Neural-network predictions for known or invented materials (not first-principles results).

tetragonal Ba2H2IBr (P4mm); ML-r2SCAN; E_g (r2SCAN, no SOC): 3.5 eV
triclinic Na2Mg2Si4O11 (P1); ML-r2SCAN; E_g (r2SCAN, no SOC): 5.3 eV
monoclinic K3Al2As3 (P2_1/m); ML-r2SCAN; E_g (r2SCAN, no SOC): 1.9 eV
monoclinic KAcGaSiS6 (P2_1); ML-r2SCAN; E_g (r2SCAN, no SOC): 1.9 eV
monoclinic KGaTe3 (P2_1/c); ML-r2SCAN; E_g (r2SCAN, no SOC): 1.3 eV
orthorhombic C9H5SeTe3 (Ibam); ML-r2SCAN; E_g (r2SCAN, no SOC): 0.6 eV
monoclinic NaLiTa2N4 (C2); ML-r2SCAN; E_g (r2SCAN, no SOC): 1.5 eV
LiYCd2H8 (P-3); ML-r2SCAN; E_g (r2SCAN, no SOC): 3.4 eV
Lu2Ti7Ag28Te28S3 (P21/c); ML-r2SCAN; E_g (r2SCAN, no SOC): 0.8 eV
monoclinic Ba3Si4F (P2_1/c); ML-r2SCAN; E_g (r2SCAN, no SOC): 0.8 eV
orthorhombic Cs3AuSe2 (Fmm2); ML-r2SCAN; E_g (r2SCAN, no SOC): 2.2 eV
orthorhombic Ba3Sr4Ge3Pd5O21 (Pbam); ML-r2SCAN; E_g (r2SCAN, no SOC): 0.6 eV
monoclinic Ca2NiWO6 (C2/m); ML-r2SCAN; E_g (r2SCAN, no SOC): 2.8 eV
rhombohedral SrAl6(SO4)4(OH)12 (R-3m); ML-r2SCAN; E_g (r2SCAN, no SOC): 6.6 eV
BaSrSe2O8 (P-43n); ML-r2SCAN; E_g (r2SCAN, no SOC): 4.7 eV
monoclinic SbNOF6 (P2_1); ML-r2SCAN; E_g (r2SCAN, no SOC): 3.3 eV
tetragonal CsAgCdTe2 (I-4m2); ML-r2SCAN; E_g (r2SCAN, no SOC): 1.4 eV
monoclinic Cs3RbCe2Te6 (C2/m); ML-r2SCAN; E_g (r2SCAN, no SOC): 0.8 eV
monoclinic C4H12N6NiS2 (P2_1/c); ML-r2SCAN; E_g (r2SCAN, no SOC): 1.9 eV
GaSBr (C2/m); ML-r2SCAN; E_g (r2SCAN, no SOC): 2.8 eV
Li7AgB8H56N8 (R3m); ML-r2SCAN; E_g (r2SCAN, no SOC): 5.0 eV
monoclinic Ba3N2 (C2/m); ML-r2SCAN; E_g (r2SCAN, no SOC): 0.6 eV
rhombohedral La4Ge3Te12 (R3c); ML-r2SCAN; E_g (r2SCAN, no SOC): 0.6 eV
orthorhombic Cd3TeS2 (Fdd2); ML-r2SCAN; E_g (r2SCAN, no SOC): 1.2 eV